Approximate values from a learned model for real and hypothetical materials (not simulated directly)

ML-r2SCAN+rVV10 predicts that a-Te–Mg–O (29.1 at.% Te, 6.4 at.% Mg and 64.5 at.% O) (remark: a learned potential made the glass) has an E of 48 GPa.
ML-r2SCAN+rVV10 predicts that a-Si–Al–Lu–O–N (17.9 at.% Si, 15 at.% Al, 8.7 at.% Lu, 32.7 at.% O and 25.7 at.% N) (remark: a learned potential made the glass) has an E of 153 GPa.
ML-r2SCAN+rVV10 gives amorphous Sb17Bi27S40Te16 (remark: a learned potential made the glass) an E of 23 GPa.
ML-r2SCAN+rVV10 gives a-FeSiC (atomic ratio Fe:Si:C = 8:25:67, density 2.462 g/cm³) (remark: a learned potential made the glass) an E of 219 GPa.